Properties predicted by machine learning for real and hypothetical materials

We ran ML-evGW0 on ZnMgS2 (space group I-42d) and found that its estimated energy gap is 4.85 eV.